Q: What does ML-r2SCAN+rVV10 give for tetragonal Mg₂Ag₄InBi₃ in #115?
A: The mean imaginary dielectric constant ε₂ due to interband transitions at wavelengths of 800 to 2500 nm is 29.3.

Task: estimate the ML-DFT (r2SCAN) result for Sm2ZnGe2 in P4/mbm.
Answer: mean imaginary dielectric constant ε₂ due to interband transitions at wavelengths of 800 to 2500 nm 20.7

Task: estimate the ML-DFT (r2SCAN) result for HfMnZn16 in P2/m.
Answer: mean imaginary dielectric constant ε₂ due to interband transitions at wavelengths of 800 to 2500 nm 54.2

Task: estimate the ML-DFT (r2SCAN) result for rhombohedral Ba₈Ca₄Ni₂PtAu₆ in #166.
Answer: mean imaginary dielectric constant ε₂ due to interband transitions at wavelengths of 800 to 2500 nm 26.9

Task: estimate the ML-DFT (r2SCAN) result for NFe2Ir in F-43m.
Answer: mean imaginary dielectric constant ε₂ due to interband transitions at wavelengths of 800 to 2500 nm 42.3

Q: What does ML-DFT (r2SCAN) give for tetragonal Zn₂Co in #140?
A: The mean imaginary dielectric constant ε₂ due to interband transitions at wavelengths of 800 to 2500 nm is 35.4.

Q: What does ML-DFT (r2SCAN) give for orthorhombic NAu₂Zn₂ in #59?
A: The mean imaginary dielectric constant ε₂ due to interband transitions at wavelengths of 800 to 2500 nm is 16.1.

Task: estimate the ML-DFT (r2SCAN) result for tetragonal Pd₇ZnNi₂ in #139.
Answer: mean imaginary dielectric constant ε₂ due to interband transitions at wavelengths of 800 to 2500 nm 49.6